Machine-learning estimates, not calculations

ML-predicted r²SCAN+rVV10 run on orthorhombic V3B4(001) on orthorhombic Pd2B(110) finished: work of separation = 3.6 J/m²
ML-predicted r²SCAN+rVV10 run on Pd(001)/rock salt-type NaF(001) (remark: this method failed a lab check: a work of adhesion's change between two substrates) finished: work of separation = 0.5 J/m²
ML-predicted r²SCAN+rVV10 run on orthorhombic KCuO2(110) on rhombohedral RbTmO2(10-14) finished: work of separation = 0.6 J/m²
ML-predicted r²SCAN+rVV10 run on orthorhombic V6Si5(011) on trigonal Sc2C(0001) finished: work of separation = 3 J/m²
ML-predicted r²SCAN+rVV10 run on Fm-3m TbAs(100) on P63/mmc K3As(0001) (remark: this method failed a lab check: work of separation) finished: work of separation = 0.6 J/m²
ML-predicted r²SCAN+rVV10 run on TiSi2(010) (Cmcm) on rhombohedral RbSmS2(11-20) (remark: this method failed a lab check: work of separation) finished: work of separation = 1.4 J/m²
ML-predicted r²SCAN+rVV10 run on orthorhombic InVO4(011) on monoclinic SrBiO3(011) finished: work of separation = 1.1 J/m²
ML-predicted r²SCAN+rVV10 run on tetragonal Ag2BaGeS4(100) on orthorhombic La3TaO7(110) finished: work of separation = 1 J/m²
ML-predicted r²SCAN+rVV10 run on tetragonal TaRu(101) on W(110) (Im-3m) finished: work of separation = 6.2 J/m²
ML-predicted r²SCAN+rVV10 run on Fm-3m Ni(111) on Pmc21 ScAlN2(010) [wurtzite (10-10)] (remark: this method failed a lab check: work of separation) finished: work of separation = 2.1 J/m²
ML-predicted r²SCAN+rVV10 run on tetragonal Nb4N5(100) on orthorhombic ScGe(111) finished: work of separation = 1.9 J/m²
ML-predicted r²SCAN+rVV10 run on orthorhombic TaNi3(100) on hexagonal Ti3Al(0001) finished: work of separation = 4.6 J/m²
ML-predicted r²SCAN+rVV10 run on tetragonal NbAs(103) on orthorhombic PtSi(101) finished: work of separation = 2.3 J/m²
ML-predicted r²SCAN+rVV10 run on cubic ScAs(100) on tetragonal MgAs4(100) (remark: this method failed a lab check: work of separation) finished: work of separation = 0.7 J/m²
ML-predicted r²SCAN+rVV10 run on Cc Cu2GeSe3(010) on P42/mnm NiF2(100) finished: work of separation = 0.3 J/m²
ML-predicted r²SCAN+rVV10 run on Re(0001)/fluorite-type SrF2(110) (remark: this method failed a lab check: a work of adhesion's change between two substrates) finished: work of separation = 0.4 J/m²
ML-predicted r²SCAN+rVV10 run on cubic Cs(100) on hexagonal CdS(10-10) (remark: this method failed a lab check: work of separation) finished: work of separation = 0.6 J/m²
ML-predicted r²SCAN+rVV10 run on hexagonal ZrNi3(0001) on tetragonal MgF2(101) (remark: this method failed a lab check: work of separation) finished: work of separation = 1.1 J/m²
ML-predicted r²SCAN+rVV10 run on hexagonal CoSn(10-10) on cubic ZrRu(100) finished: work of separation = 3.8 J/m²
ML-predicted r²SCAN+rVV10 run on tetragonal HfO2(001) on tetragonal RbAlF4(001) finished: work of separation = 0.2 J/m²
ML-predicted r²SCAN+rVV10 run on hexagonal Sm(0001) on tetragonal Ta5Si3(110) finished: work of separation = 3.3 J/m²
ML-predicted r²SCAN+rVV10 run on rhombohedral Fe2O3(0001) on cubic GeTe(111) finished: work of separation = 1.2 J/m²
ML-predicted r²SCAN+rVV10 run on monoclinic Co2Al9(101) on tetragonal Hf2Si(211) finished: work of separation = 3.4 J/m²
ML-predicted r²SCAN+rVV10 run on hexagonal Hf5Ge3(10-11) on hexagonal Pm(0001) finished: work of separation = 2.7 J/m²
ML-predicted r²SCAN+rVV10 run on orthorhombic CuTe(001) on rhombohedral Bi2Te3(0001) (remark: this method failed a lab check: work of separation) finished: work of separation = 0.3 J/m²
ML-predicted r²SCAN+rVV10 run on Cmc21 K2Se3(100) on P21/m ZrSe3(001) finished: work of separation = 0.3 J/m²
ML-predicted r²SCAN+rVV10 run on hexagonal TaB2(0001) on orthorhombic AlGaN2(010) [wurtzite (10-10)] (remark: this method failed a lab check: work of separation) finished: work of separation = 3.9 J/m²
ML-predicted r²SCAN+rVV10 run on cubic Mg2Sn(111) on trigonal Ge2Sb2Te5(0001) finished: work of separation = 0.5 J/m²
ML-predicted r²SCAN+rVV10 run on tetragonal Zr3Te(100) on orthorhombic SrZrO3(010) (remark: this method failed a lab check: work of separation) finished: work of separation = 2.2 J/m²
ML-predicted r²SCAN+rVV10 run on tetragonal LaCuOSe(100) on orthorhombic Sr2Ta2O7(010) finished: work of separation = 0.9 J/m²
ML-predicted r²SCAN+rVV10 run on hexagonal VB2(10-11) on rhombohedral Bi2Te2Se(0001) (remark: this method failed a lab check: work of separation) finished: work of separation = 0.5 J/m²
ML-predicted r²SCAN+rVV10 run on monoclinic Ga2Se3(010) on rhombohedral ZnSnO3(11-20) finished: work of separation = 0.9 J/m²